Machine-learning estimates, not calculations

Nb$_6$C$_5$(021)/TaB(010) was studied in ML-estimated r2SCAN+rVV10, where its interface separation energy equals 4.16 J m⁻².

Fe$_2$B(001)/Bi$_2$Ir$_2$O$_7$(100) was studied in ML-estimated r2SCAN+rVV10, where its interface separation energy equals 2.55 J m⁻².

Within ML-estimated r2SCAN+rVV10, SiC$_2$N$_4$(100)/ScAuSn(100) is found to have an interface separation energy of 1.94 J m⁻².

Within ML-estimated r2SCAN+rVV10, R-3m KHoS2(0001) on Fm-3m Rb2PbCl6(111) is found to have an interface separation energy of 0.51 J m⁻².

SiO$_2$(001) (P4$_1$2$_1$2)/RbI(110) was studied in ML-estimated r2SCAN+rVV10, where its interface separation energy equals 0.96 J m⁻².

Zr$_3$AlN(001)/MgMoN$_2$(0001) was studied in ML-estimated r2SCAN+rVV10 (remark: this method failed a lab check: work of separation), where its interface separation energy equals 1.84 J m⁻².

Within ML-estimated r2SCAN+rVV10, WB(001)/K$_2$Se$_3$(110) (remark: this method failed a lab check: work of separation) is found to have an interface separation energy of 0.97 J m⁻².

WS$_2$(0001)/CaIr$_2$P$_2$(0001) was studied in ML-estimated r2SCAN+rVV10, where its interface separation energy equals 0.64 J m⁻².